Surrogate-model predictions

compound  functional  remark  work of separation [J/m²]
La4Ti3O12(01-12) with a ZnPdF6(01-12) overlayer  surrogate r2SCAN+rVV10  -  1.29
Ba2ZnO3(001) with a SrSn(010) overlayer  surrogate r2SCAN+rVV10  this method failed a lab check: work of separation  1.02
MnF2(100) with a LiF(100) overlayer  surrogate r2SCAN+rVV10  -  0.45
MgSc2S4(100) with an In2S3(001) overlayer  surrogate r2SCAN+rVV10  -  0.62
SrMg2Bi2(10-11) with an Ir4Si5(001) overlayer  surrogate r2SCAN+rVV10  this method failed a lab check: work of separation  1.25
AcOCl(001) with a cubic CsPbBr3(110) overlayer  surrogate r2SCAN+rVV10  -  0.32
NbIr3(100) with a TiAl(101) overlayer  surrogate r2SCAN+rVV10  -  5.59
BaTe(100) with a cubic La(100) overlayer  surrogate r2SCAN+rVV10  this method failed a lab check: work of separation  0.8